Machine-learning estimates, not calculations

Formula  System  Functional  Migration barrier [eV]
tetragonal ZrO2  Si–vacancy pair moving on the O sublattice, +2 charge state  estimated r2SCAN  1.91